* Y4Ge2O7Se3 (space group I41/amd), (001) surface, from the bulk band edges: ML-HSE06 VBM depth below vacuum 6.4 eV
* Ti2CCl2/ML MoSi2N4 contact: ML-r²SCAN+rVV10 W_ad (unrelaxed) 0.3 J m⁻²